{"compound": "R-3m Sb2Te3 (0001)/Pm-3m TlBr (110) interface", "method": "ML-r2SCAN+rVV10 with HSE06 band edges", "valence offset (film less substrate) [eV]": 1.0}
{"compound": "I4_1/amd ScVO4 (100)/P2_1/c NdSe2 (100) interface", "method": "ML-r2SCAN+rVV10 with HSE06 band edges", "remark": "4f levels left out", "valence offset (film less substrate) [eV]": -3.6}
{"compound": "Fm-3m Na2O(111) on P-421m BaS3(100), fit 2", "method": "ML-r2SCAN+rVV10 with HSE06 band edges", "valence offset (film less substrate) [eV]": 1.0}
{"compound": "P6_3/m PrBr3 (10-10)/F-43m GaN (110) interface, lattice match 4", "method": "ML-r2SCAN+rVV10 with HSE06 band edges", "remark": "4f levels left out", "valence offset (film less substrate) [eV]": -1.1}
{"compound": "I4mm BaSrTi2O6 (110) [perovskite (100)]/P4_12_12 SiO2 (100) interface, lattice match 2", "method": "ML-r2SCAN+rVV10 with HSE06 band edges", "valence offset (film less substrate) [eV]": 1.4}
{"compound": "P4_2/m PdS (001)/Fd-3m ZnGa2O4 (110) interface", "method": "ML-r2SCAN+rVV10 with HSE06 band edges", "valence offset (film less substrate) [eV]": 2.1}
{"compound": "Fm-3m BaF2 (111)/I4/mmm RbAgO (110) interface", "method": "ML-r2SCAN+rVV10 with HSE06 band edges", "valence offset (film less substrate) [eV]": -4.1}
{"compound": "P-3m1 SrMg2Bi2 (0001)/P6_3mc CdSe (10-10) interface, lattice match 2", "method": "ML-r2SCAN+rVV10 with HSE06 band edges", "valence offset (film less substrate) [eV]": 1.6}
{"compound": "F-43m AlAs (110)/Fm-3m SrSe (100) interface", "method": "ML-r2SCAN+rVV10 with HSE06 band edges", "valence offset (film less substrate) [eV]": 0.4}
{"compound": "Fm-3m CaS (100)/R-3m NiBr2 (0001) interface", "method": "ML-r2SCAN+rVV10 with HSE06 band edges", "valence offset (film less substrate) [eV]": 1.7}
{"compound": "Pm-3m SrTiO3(110) on R-3m Ba2NF(10-14)", "method": "ML-r2SCAN+rVV10 with HSE06 band edges", "valence offset (film less substrate) [eV]": -2.7}
{"compound": "Pm-3m KZnF3 (110)/C2/m As2Te3 (001) interface", "method": "ML-r2SCAN+rVV10 with HSE06 band edges", "valence offset (film less substrate) [eV]": -4.0}
{"compound": "Fd-3m MgAl2O4 (110)/Pm-3m BaSnO3 (110) interface", "method": "ML-r2SCAN+rVV10 with HSE06 band edges", "valence offset (film less substrate) [eV]": -0.1}
{"compound": "Fm-3m ZrO2(111) on Pnma YScO3(001)", "method": "ML-r2SCAN+rVV10 with HSE06 band edges", "valence offset (film less substrate) [eV]": -0.1}
{"compound": "P6_3/mmc MoTe2 (0001)/Fm-3m BaSe (100) interface", "method": "ML-r2SCAN+rVV10 with HSE06 band edges", "valence offset (film less substrate) [eV]": 0.0}
{"compound": "Cm ScAl3N4(010) [wurtzite (11-20)] on P42/mnm SnO2(101), fit 2", "method": "ML-r2SCAN+rVV10 with HSE06 band edges", "valence offset (film less substrate) [eV]": 0.8}
{"compound": "P-1 Mg2V2O7(001) on I4/mmm Sr4P2O(101), fit 3", "method": "ML-r2SCAN+rVV10 with HSE06 band edges", "valence offset (film less substrate) [eV]": -3.7}
{"compound": "P4_2/mnm RuIn3 (100)/I4/mmm BaO2 (001) interface", "method": "ML-r2SCAN+rVV10 with HSE06 band edges", "valence offset (film less substrate) [eV]": 2.0}
{"compound": "R-3m Sb2Te3 (0001)/P6_3/mmc MoSe2 (0001) interface", "method": "ML-r2SCAN+rVV10 with HSE06 band edges", "valence offset (film less substrate) [eV]": 0.5}
{"compound": "R-3 CrI3 (0001)/I-42d CuGaS2 (101) interface, lattice match 2", "method": "ML-r2SCAN+rVV10 with HSE06 band edges", "valence offset (film less substrate) [eV]": -0.3}
{"compound": "Pnma YAlO3 (001)/P4_2/mnm SnO2 (110) interface", "method": "ML-r2SCAN+rVV10 with HSE06 band edges", "valence offset (film less substrate) [eV]": -0.2}
{"compound": "P63mc AlN(11-20) on Pmn21 Cu2CdSiSe4(110)", "method": "ML-r2SCAN+rVV10 with HSE06 band edges", "valence offset (film less substrate) [eV]": -1.6}
{"compound": "P-4m2 Si3Ge (110) [diamond structure (100)]/I4/mmm Ba2SnO4 (001) interface, lattice match 2", "method": "ML-r2SCAN+rVV10 with HSE06 band edges", "valence offset (film less substrate) [eV]": 3.3}
{"compound": "Pm-3m KZnF3 (110)/P4_12_12 SiO2 (100) interface", "method": "ML-r2SCAN+rVV10 with HSE06 band edges", "valence offset (film less substrate) [eV]": 0.6}
{"compound": "Pnma SrSnO3 (001)/I4/mmm Li2CN2 (100) interface", "method": "ML-r2SCAN+rVV10 with HSE06 band edges", "valence offset (film less substrate) [eV]": -1.2}
{"compound": "P4/nmm BaZrN2 (001)/Fm-3m SrO (100) interface", "method": "ML-r2SCAN+rVV10 with HSE06 band edges", "valence offset (film less substrate) [eV]": 1.9}
{"compound": "P-4m2 AlGaAs2(100) [zincblende (110)] on F-43m BP(110)", "method": "ML-r2SCAN+rVV10 with HSE06 band edges", "valence offset (film less substrate) [eV]": -0.2}
{"compound": "R-3c Ga2O3 (10-11)/I4/mmm Sr4As2O (001) interface", "method": "ML-r2SCAN+rVV10 with HSE06 band edges", "valence offset (film less substrate) [eV]": -3.6}
{"compound": "I-42m Cu2CdSnS4 (103)/I-42d CuGaSe2 (103) interface, lattice match 2", "method": "ML-r2SCAN+rVV10 with HSE06 band edges", "valence offset (film less substrate) [eV]": -0.1}
{"compound": "Fm-3m CaTe (100)/F-43m CdSe (110) interface", "method": "ML-r2SCAN+rVV10 with HSE06 band edges", "valence offset (film less substrate) [eV]": 0.6}
{"compound": "Pnma YCrO3 (100)/Pnma SrH2 (001) interface, lattice match 3", "method": "ML-r2SCAN+rVV10 with HSE06 band edges", "valence offset (film less substrate) [eV]": -0.2}
{"compound": "Fd-3m MgAl2O4(110) on F-43m BeSe(110)", "method": "ML-r2SCAN+rVV10 with HSE06 band edges", "valence offset (film less substrate) [eV]": -3.3}